Surrogate-model predictions

At the ML-predicted HSE06 level, a germanium atom occupying a silicon site paired with a Cl_i interstitial in c-Si shows a binding energy of the pair in charge state 0 of -0.05 eV.
According to ML-predicted HSE06, the Br_N-In_Ga pair in wurtzite GaN has a binding energy with the Fermi level at mid-gap of -0.09 eV.
At the surrogate HSE06 level, Ag at a site normally held by Sc in the first coordination shell of a single Cd atom replacing Sc in cubic Sc2O3 in Ia-3 (remark: shallow levels aren't counted) shows a thermodynamic -2/-3 level above the valence band of 2.3 eV.
According to estimated HSE06, the first-neighbour pair formed by the Zr monovacancy and N substituting for O in HfZrO4 in Pc (an ordered alloy) has a binding energy of the neutral pair of 4.79 eV.
At the surrogate r2SCAN level, Mn on interstitial sites [+4] in crystalline InGaZnO4, with Ga and Zn ordered in rows shows a migration barrier of 1.52 eV.
According to ML-predicted HSE06, a complex of N in place of one Ge atom and Pd substituting for Ge in diamond-cubic Ge in Fd-3m has a binding energy with the Fermi level at the valence band's top of 1.07 eV.
At the surrogate HSE06 level, the V_Si-K_i complex in α-quartz SiO2 (remark: shallow levels aren't counted) shows a transition level above valence band (-1/-2) of 4.85 eV.
At the ML-predicted HSE06 level, F on O's site next to interstitial Cr in monoclinic HfO2 (remark: shallow levels aren't counted) shows a +4/+3 thermodynamic level (from VBM) of 1.94 eV.
According to ML-HSE06, a single Ti atom replacing Zr paired with an extra Cu atom between lattice sites at nearest-neighbour distance in monoclinic ZrO2 has a binding energy of the pair in charge state -1 of 0.7 eV.
At the estimated HSE06 level, substitutional W on the B sublattice beside S substituting for N in cubic BN shows a neutral binding energy of 2.45 eV.
At the estimated r2SCAN level, Nb(Ge) diffusing via V(Ge), q = -3 in GeO2 in P42/mnm (rutile) shows a diffusion barrier of 3.18 eV.
According to estimated HSE06, Al on Si's site next to interstitial Be in 4H-SiC has a binding energy (attraction positive) for Al_Si(-1) + Be_i(+2) → Al_Si–Be_i(+1) of 1.57 eV.
At the ML-HSE06 level, a single In atom replacing Zr next to Al on the Zr sublattice in zircon (ZrSiO4) shows a fixed-charge binding energy for Al_Zr(0) + In_Zr(-1) → Al_Zr–In_Zr(-1) of 0.2 eV.
According to ML-predicted r2SCAN, interstitial Cu with charge +1 in bulk 2H-WSe2 has a kinetic barrier to long-range diffusion of 0.66 eV.
At the estimated HSE06 level, the O_N-C_i complex in beta-Si3N4 shows a binding energy (positive if they attract) (between neutral defects) of 2.88 eV.
At the ML-HSE06 level, the F vacancy paired with substitutional Zn on the Ca site at nearest-neighbour distance in CaF2 in Fm-3m shows a binding energy of the 0 complex of 0.9 eV.
At the ML-estimated HSE06 level, Lu substituting for Ge and Mg occupying one Si site on neighbouring sites in zinc-blende SiGe in F-43m (an ordered alloy) (remark: shallow levels aren't counted) shows a transition level for -1/-2 relative to the VBM of 0.99 eV.
According to surrogate HSE06, an extra, interstitial nitrogen atom beside tantalum replacing a lanthanum atom in hexagonal La2O3 in P-3m1 has a binding energy (positive if they attract) (Ta_La(-2) + N_i(-1) → Ta_La–N_i(-3)) of 0.63 eV.
According to ML-r2SCAN, Mn_N bound to a nearest-neighbour N vacancy in ZrN in Fm-3m (rock-salt) has a long-range migration barrier of 3.67 eV.
According to ML-HSE06, an O_i interstitial beside a K interstitial in cubic ZnSe has a stabilization energy of the pair in K_i(+1) + O_i(0) → K_i–O_i(+1) of 0.28 eV.
At the surrogate HSE06 level, C substituting for N as a nearest neighbour of the W-on-Al substitution in wurtzite AlN shows a reaction energy gain for C_N(-1) + W_Al(+1) → C_N–W_Al(0) of 1.44 eV.
At the ML-HSE06 level, a Na atom occupying an In site next to Si at an In site in cubic In2O3 (remark: shallow levels aren't counted) shows a +1/0 transition level relative to the CBM (downward) of 1.83 eV.
At the ML-estimated HSE06 level, the 1NN complex of Ga substituting for Zn with the Na_i defect in wurtzite ZnO shows a reaction energy gain for Ga_Zn(+1) + Na_i(+1) → Ga_Zn–Na_i(+2) of -0.53 eV.
At the ML-HSE06 level, a C interstitial paired with a Fe interstitial in CuAu-type InGaAs2 (an ordered alloy) shows a binding energy (attraction positive) for C_i(0) + Fe_i(0) → C_i–Fe_i(0) of 0.67 eV.
According to estimated HSE06, Ga on the In site paired with interstitial Ni in zinc-blende InP (remark: shallow levels aren't counted) has an energy of the +2/+1 transition above the valence band top of 0.27 eV.
At the ML-predicted r2SCAN level, Lu atom at an interstitial site [+1] in MgO (rock-salt) shows a diffusion barrier of 1.33 eV.
According to ML-HSE06, substitutional Cl on the O site as a nearest neighbour of substitutional Nb on the Ti site in rutile TiO2 has a complex binding energy for total charge +1 of -0.07 eV.
According to ML-estimated HSE06, the Be_Ga-Ni_i complex in zinc-blende GaAs has a binding energy (positive if they attract) (Be_Ga(-1) + Ni_i(+1) → Be_Ga–Ni_i(0)) of 0.51 eV.
At the ML-r2SCAN level, the Re_C-V_C pair in TaC in Fm-3m (rock-salt) shows a migration barrier of 3.98 eV.
According to surrogate HSE06, a complex of scandium on the aluminum site and substitutional tellurium on the oxygen sublattice in θ-Al2O3 has a reaction energy gain for Sc_Al(0) + Te_O(+1) → Sc_Al–Te_O(+1) of 0.41 eV.
At the ML-HSE06 level, one C atom in place of a host O atom with a single F interstitial as its nearest neighbour in β-Ga2O3 (remark: shallow levels aren't counted) shows a 0/-1 transition level relative to the CBM (downward) of 1.35 eV.
At the ML-estimated HSE06 level, P on C's site next to Ti on C's site in diamond shows a binding energy (positive if they attract) (P_C(0) + Ti_C(-1) → P_C–Ti_C(-1)) of 0.94 eV.